Crystal & Space group & Case & Theory & E_form [eV] \\
\hline
Rb5AgP2 & R-3m & neutral silver-site vacancy (V_Ag), Ag-rich & ML-r2SCAN+rVV10 & 1.5 \\
CaPbSi & P4/nmm & neutral Si vacancy, Si-rich & ML-r2SCAN+rVV10 & 0.4 \\
V3Al2C & P4_132 & neutral vanadium-site vacancy (v_V), V-rich & ML-r2SCAN & 3.2 \\
MoCo2 & P6_3/mmc & neutral cobalt-site vacancy (V_Co), Co-rich & ML-r2SCAN & 1.9 \\
Sc6In2W9N23 & P-42m & neutral nitrogen-site vacancy (V_N), N-rich & ML-r2SCAN & 0.1 \\
LaSbS & P4/nmm & neutral S vacancy, S-rich & ML-r2SCAN & 4.2 \\
NiSi2 & P4/mmm & neutral silicon-site vacancy (V_Si), Si-rich & ML-r2SCAN & 0.1 \\
Rb5Bi2Te3 & Cc & neutral tellurium-site vacancy (V_Te), Te-rich & ML-r2SCAN & 2.2 \\